La2Cu2O5 in Pna21 | ML-r²SCAN+U | shear modulus G 43.1 GPa
CsAgP2O6 in P21/c, monoclinic, neutral O vacancy, O-rich chemical potentials | ML-HSE06 | formation energy 3.51 eV
Mg5MnSe6 in C2/m, Mn and Se on each other's sites, charge: 0 | ML-r²SCAN+rVV10 | close anti-site pair energy 7.20 eV
Sr2HfO4 in I4/mmm | ML-r2SCAN | κL (avg., isotopically pure, 300 K, r2SCAN-BTE) 3.00 W m-1 K-1
manganese in I-43m, cubic, single titanium impurity atom | ML-r2SCAN | solution enthalpy referenced to the pure solute element -0.53 eV
gallium in P63/mmc, hexagonal, single iridium impurity atom | ML-r2SCAN | solution enthalpy referenced to the pure solute element -0.83 eV
V3Bi2P3O18 in P-1, temperature: 300 | ML-r2SCAN | κL (avg., isotopically pure, 300 K, r2SCAN-BTE) 1.53 W m-1 K-1
K3Cu3Ta2S8 in C2/c | ML-r²SCAN+rVV10 | predicted electronic band gap 2.39 eV